# Properties predicted by machine learning

Calculations on Bi₃RhO₆ (space group R3̄, rhombohedral) (at T = 300 K) with ML-DFT (r2SCAN) yield a lattice thermal diffusivity of 1.10 mm²/s. Calculations on Y6MnHf2S14 (space group P3) (at 300 K) with ML-DFT (r2SCAN) yield a lattice thermal diffusivity of 0.77 mm²/s. With ML-DFT (r2SCAN), we obtain for Mg6Sn2Si (space group Immm) (at 300 K) a lattice thermal diffusivity of 3.19 mm²/s. Calculations on AgTlSnTe₄ (space group P2₁, monoclinic) (at T = 300 K) with ML-r2SCAN+rVV10 yield a lattice thermal diffusivity of 0.373 mm²/s. With ML-DFT (r2SCAN), we obtain for KSrVO4 (space group Pnma) (at 300 K) a lattice thermal diffusivity of 0.62 mm²/s. With ML-r2SCAN+U, we obtain for Ho2Co(WO4)2(TeO3)2 (space group P-1) (at 300 K) a lattice thermal diffusivity of 1.06 mm²/s. Calculations on YScV₂O₈ (space group I4̄m2, tetragonal) (at T = 300 K) with ML-DFT (r2SCAN) yield a lattice thermal diffusivity of 1.17 mm²/s. With ML-r2SCAN+U, we obtain for Li4Ti4MoO10 (space group P-1) (at 300 K) a lattice thermal diffusivity of 1.76 mm²/s. Calculations on VAs2O6F3 (space group C2/c) (at 300 K) with ML-DFT (r2SCAN) yield a lattice thermal diffusivity of 1.41 mm²/s. With ML-r2SCAN+rVV10, we obtain for Ba₂AuAs (space group R3̄m, rhombohedral) (at T = 300 K) a lattice thermal diffusivity of 1.15 mm²/s. Calculations on SbO₂Cl (space group C2/c, monoclinic) (at T = 300 K) with ML-DFT (r2SCAN) yield a lattice thermal diffusivity of 5.1 mm²/s. With ML-DFT (r2SCAN), we obtain for K₂Ge(BrO₃)₆ (space group R3̄, rhombohedral) (at T = 300 K) a lattice thermal diffusivity of 0.64 mm²/s. With ML-r2SCAN+rVV10, we obtain for BaZnMnTe₃ (space group Cmcm, orthorhombic) (at T = 300 K) a lattice thermal diffusivity of 0.67 mm²/s. With ML-DFT (r2SCAN), we obtain for Ba₃LaPa₂NbN₈ (space group Pmn2₁, orthorhombic) (at T = 300 K) a lattice thermal diffusivity of 1.37 mm²/s. With ML-DFT (r2SCAN), we obtain for MgSnTeS₆ (space group P321, trigonal) (at T = 300 K) a lattice thermal diffusivity of 1.65 mm²/s. Calculations on BaPt(BO₃)₂ (space group R3̄, rhombohedral) (at T = 300 K) with ML-DFT (r2SCAN) yield a lattice thermal diffusivity of 3.56 mm²/s. Calculations on ZnSnTeO₆ (space group P321, trigonal) (at T = 300 K) with ML-DFT (r2SCAN) yield a lattice thermal diffusivity of 2.01 mm²/s. Calculations on PbSe₂ (space group P1̄, triclinic) (at T = 300 K) with ML-DFT (r2SCAN) yield a lattice thermal diffusivity of 0.45 mm²/s. Calculations on Ca₇Y₂Sc₂Ir₂O₁₉ (space group P312, trigonal) (at T = 300 K) with ML-DFT (r2SCAN) yield a lattice thermal diffusivity of 1.00 mm²/s. Calculations on BaCa₂Ge₃O₉ (space group P1̄, triclinic) (at T = 300 K) with ML-DFT (r2SCAN) yield a lattice thermal diffusivity of 1.01 mm²/s. Calculations on YSc₃(AlO₃)₄ (space group P1̄, triclinic) (at T = 300 K) with ML-DFT (r2SCAN) yield a lattice thermal diffusivity of 2.70 mm²/s. Calculations on Cs₂Mg₃Zn₃Pd₃Se₁₀ (space group P1̄, triclinic) (at T = 300 K) with ML-r2SCAN+rVV10 yield a lattice thermal diffusivity of 0.59 mm²/s. With ML-r2SCAN+U, we obtain for Ba₆MnO₈ (space group Fm3̄m, cubic) (at T = 300 K) a lattice thermal diffusivity of 0.96 mm²/s. With ML-DFT (r2SCAN), we obtain for SiNiGeSe₃ (space group P1, triclinic) (at T = 300 K) a lattice thermal diffusivity of 1.89 mm²/s.